Machine-learning estimates, not calculations

film of bcc Mo(110) on trigonal CdAs2O6(10-11)
functional: ML-r2SCAN+rVV10
remark: this method failed a lab check: work of separation
work of interfacial separation: 2.94 J m⁻²

film of tetragonal Pt3Ge(112) on cubic GaP(110)
functional: ML-r2SCAN+rVV10
remark: this method failed a lab check: work of separation
work of interfacial separation: 2.25 J m⁻²

film of hexagonal Cr2AlC(0001) on tetragonal TiAl3(112)
functional: ML-r2SCAN+rVV10
work of interfacial separation: 5.13 J m⁻²

film of L21 Co2FeAl(110) on rhombohedral CaPtF6(01-12)
functional: ML-r2SCAN+rVV10
remark: this method failed a lab check: work of separation
work of interfacial separation: 1.11 J m⁻²

Pna21 LiB3O5(100) on R32 Ga7Te10(01-12)
functional: ML-r2SCAN+rVV10
work of interfacial separation: 0.6 J m⁻²

film of fcc Rh(100) on tetragonal Ta4N5(100)
functional: ML-r2SCAN+rVV10
work of interfacial separation: 4.02 J m⁻²

P6/mmm YCu5(10-10) on P63/mmc C(0001)
functional: ML-r2SCAN+rVV10
work of interfacial separation: 0.87 J m⁻²

film of tetragonal NbPd3(001) on monoclinic Ni3Sn4(001)
functional: ML-r2SCAN+rVV10
work of interfacial separation: 3.34 J m⁻²

P63/mmc Co(0001) on I4/mmm MoSi2(110)
functional: ML-r2SCAN+rVV10
work of interfacial separation: 4.22 J m⁻²

Fm-3m YB12(111) on P-3m1 SrMg2Sb2(0001)
functional: ML-r2SCAN+rVV10
remark: this method failed a lab check: work of separation
work of interfacial separation: 1.65 J m⁻²

film of cubic V3Si(100) on cubic Li2AgSb(100)
functional: ML-r2SCAN+rVV10
remark: this method failed a lab check: work of separation
work of interfacial separation: 2.25 J m⁻²

film of orthorhombic SrNbO3(010) on tetragonal Ti2N(111)
functional: ML-r2SCAN+rVV10
work of interfacial separation: 3.2 J m⁻²

film of L12 ThRh3(110) on orthorhombic Sb2Se3(101)
functional: ML-r2SCAN+rVV10
remark: this method failed a lab check: work of separation
work of interfacial separation: 2.77 J m⁻²

film of hcp Os(0001) on CsCl-type YbIn(100)
functional: ML-r2SCAN+rVV10
work of interfacial separation: 3.17 J m⁻²

film of orthorhombic TiSi(210) on orthorhombic GeAsSe(001)
functional: ML-r2SCAN+rVV10
remark: this method failed a lab check: work of separation
work of interfacial separation: 0.92 J m⁻²

film of orthorhombic Cr3C2(001) on rhombohedral NaNO3(10-14)
functional: ML-r2SCAN+rVV10
remark: this method failed a lab check: work of separation
work of interfacial separation: 1.77 J m⁻²

film of B2 HoMg(100) on monoclinic NbAs2(20-1)
functional: ML-r2SCAN+rVV10
work of interfacial separation: 3.1 J m⁻²

film of cubic LiBr(110) on trigonal BaMg2P2(0001)
functional: ML-r2SCAN+rVV10
work of interfacial separation: 0.45 J m⁻²

film of cubic LuRh2(100) on cubic ZrRu(100)
functional: ML-r2SCAN+rVV10
work of interfacial separation: 4.69 J m⁻²

film of rock-salt ErAs(100) on rhombohedral CaCO3(10-14)
functional: ML-r2SCAN+rVV10
remark: this method failed a lab check: work of separation
work of interfacial separation: 0.68 J m⁻²

film of hexagonal Zr(0001) on orthorhombic FeP2(010)
functional: ML-r2SCAN+rVV10
remark: this method failed a lab check: work of separation
work of interfacial separation: 3.92 J m⁻²

film of cubic SrS(100) on rhombohedral KNdTe2(10-11)
functional: ML-r2SCAN+rVV10
work of interfacial separation: 0.32 J m⁻²

film of cubic LaPd3(100) on tetragonal V3B2(201)
functional: ML-r2SCAN+rVV10
work of interfacial separation: 3.88 J m⁻²

film of hexagonal MnSb(10-10) on rhombohedral RbSmO2(10-11)
functional: ML-r2SCAN+rVV10
remark: this method failed a lab check: work of separation
work of interfacial separation: 0.72 J m⁻²